Q: What does ML-HSE06 give for a Ni-for-Al substitution (NiAl) in YAl3(BO3)4 (No. 155) (remark: further charges may be stable)?
A: The transition level ε(0/-1) measured from the VBM is 1.59 eV.

Q: What does ML-HSE06 give for a Ga-for-Zn substitution (GaZn) in Zn4Se3S (No. 160) (remark: further charges may be stable)?
A: The transition level ε(0/-1) measured from the VBM is 2.57 eV.

Task: estimate the ML-r2SCAN with HSE06 band edges result for a Ni-for-In substitution (NiIn) in bismuth indium sulfide (Bi2In4S9) (No. 165) (remark: further charges may be stable).
Answer: transition level ε(0/-1) measured from the VBM 0.44 eV

Q: What does ML-HSE06 give for a Sn vacancy (VSn) in barium silver tin sulfide (BaAg2SnS4) (No. 23) (remark: further charges may be stable)?
A: The transition level ε(0/-1) measured from the VBM is 0.15 eV.